Machine-learning estimates for materials that may not exist:

a HfSi contact to GaN(0001) was studied in ML-r2SCAN with HSE06 band edges (remark: this method failed a lab check), where its electron barrier equals 0.51 eV. Within ML-r²SCAN, a dilute Y impurity in Mn (No. 217) is found to have a heat of solution from its element of 0.54 eV.